Rough figures, taken from calculations and perturbed at random

formula, space group, system, theory, remark, result
corundum alumina, -, "antimony hopping between interstitial positions, charge state +5", approximate HSE06 hybrid DFT, "In r2SCAN a form with the displaced host atom further from the guest, or the host further rearranged, lies up to 0.7 eV below the lowest compact form", migration energy (E_m) for three-dimensional transport 4.61 eV
gallium phosphide, -, "zinc hopping between interstitial positions, charge state +2", approximate HSE06 hybrid DFT, -, migration energy (E_m) for three-dimensional transport 0.35 eV
rhombohedral lithium tantalate, -, "fluorine hopping between interstitial positions, charge state +1", approximate r2SCAN meta-GGA, The r2SCAN search in 80 sites also met a path whose top is at only about 2.2 eV; At the highest saddle the closed shell isn't the lowest electronic state, migration energy (E_m) for three-dimensional transport 2.22 eV
magnesium oxide, -, "aluminum hopping between interstitial positions, charge state +3", approximate r2SCAN meta-GGA, -, migration energy (E_m) for three-dimensional transport 1.02 eV
zircon-type ZrSiO4, -, "antimony hopping between interstitial positions, charge state +3", approximate r2SCAN meta-GGA, -, barrier to migration in the [0 0 1] direction 1.79 eV
WSe2, P63/mmc, "O migration by the interstitial mechanism, bulk 2H, charge 0", approximate r2SCAN meta-GGA, -, energy barrier for migration within the (0 0 1) plane 2.37 eV
zincblende boron arsenide, -, "V_B-mediated Ga_B diffusion, charge state -3", approximate HSE06 hybrid DFT, The r2SCAN search in 216 sites also met a path whose top is at only about 3.4 eV, migration energy (E_m) for three-dimensional transport 4.55 eV
Co, P63/mmc, "Si migration by the vacancy mechanism, hcp, on Co's site, paired with a vacancy of Co", approximate r2SCAN meta-GGA, -, energy barrier for migration within the (0 0 1) plane 0.49 eV
bixbyite scandium oxide, -, "V_Sc-mediated Al_Sc diffusion, charge state -3", approximate HSE06 hybrid DFT, -, migration energy (E_m) for three-dimensional transport 1.93 eV
bulk 2H-tungsten disulfide, -, "silver hopping between interstitial positions, charge state +1", approximate r2SCAN meta-GGA, -, energy barrier for migration within the (0 0 1) plane 0.71 eV
rutile titanium dioxide, -, "gallium hopping between interstitial positions, charge state +3", approximate HSE06 hybrid DFT, -, barrier to migration in the [0 0 1] direction 0.06 eV
zinc selenide, -, "arsenic hopping between interstitial positions, charge state -1", approximate r2SCAN meta-GGA, "In r2SCAN, at the highest saddle, a mostly filled level lies 0.18 eV above the host's conduction edge, so with that method's gap the defect may not hold this charge there", migration energy (E_m) for three-dimensional transport 0.7 eV
rhombohedral lanthanum aluminate, -, "gold hopping between interstitial positions, charge state +3", approximate r2SCAN meta-GGA, -, migration energy (E_m) for three-dimensional transport 3.07 eV
Ga2O3, C2/m, "Sn migration by the interstitial mechanism, β-phase, charge +4", approximate r2SCAN meta-GGA, "r2SCAN's barrier changed by +0.36 eV from the smaller supercell to the larger, so it may not be converged in the cell's size; In r2SCAN a form with the displaced host atom further from the guest, or the host further rearranged, lies up to 0.5 eV below the lowest compact form", barrier to migration in the [0 0 1] direction 1.65 eV
Nb, Im-3m, "F migration by the interstitial mechanism, bcc", approximate r2SCAN meta-GGA, -, migration energy (E_m) for three-dimensional transport 0.68 eV